Neural-network predictions (not calculations):

[ML-r2SCAN+rVV10] K4 S3(010) in P2_1/c, from the bulk band edges: ionization potential (IP) = 3.17 eV
[ML-r²SCAN] amorphous SiO2/HfO2 with an oxide layer of 50% Pm and 50% Ti (remark: a learned potential made the glass; this method failed a lab check; the HfO2 is largely crystalline): change in threshold voltage = -0.282 V